Surrogate-model predictions

ML-HSE06 run on zinc-blende GaAs, La replacing a Ga atom beside Hf in place of one Ga atom finished: Fermi-level-dependent binding energy at the conduction band's bottom = 0.05 eV
ML-estimated HSE06 run on wurtzite ZnO, nearest-neighbor pair of an O_Zn substitution and F on the O site finished: binding energy (positive if they attract) (F_O(+1) + O_Zn(+1) → F_O–O_Zn(+2)) = 0.48 eV
estimated HSE06 run on hexagonal La2O3, complex of a magnesium atom occupying a lanthanum site and yttrium substituting for lanthanum finished: binding energy, neutral complex from neutral partners = 0.14 eV
estimated HSE06 run on α-Al2O3, C_O-Sn_Al pair finished: binding energy (positive if they attract) (C_O(-2) + Sn_Al(+1) → C_O–Sn_Al(-1)) = 2.7 eV